Surrogate-model predictions

compound; space group; system; functional; remark; result
4H-CSi; P63mc; Ti(Si)-C(Si) associate; ML-predicted HSE06; shallow levels aren't counted; trap level Et − Ev (−1/0) 2.83 eV
m-HfO2; -; S(O)-B(Hf) associate; ML-HSE06; shallow levels aren't counted; trap level Et − Ev (−2/−1) 5.5 eV
wurtzite GaN; P63mc; N(Ga)-C(Ga) associate; ML-HSE06; shallow levels aren't counted; trap level Et − Ev (+1/+2) 1.3 eV
theta-Al2O3; -; Zr(Al)-Sr(Al) associate; ML-HSE06; shallow levels aren't counted; trap level Et − Ev (−1/0) 5.82 eV
baddeleyite (O2Zr); -; O(i)-F(i) associate; ML-estimated HSE06; shallow levels aren't counted; trap level Et − Ev (−3/−1) 2.6 eV
α-quartz O2Si; P3221; Ca(Si)-B(Si) associate; ML-estimated HSE06; shallow levels aren't counted; trap level Et − Ev (+1/+2) 0.13 eV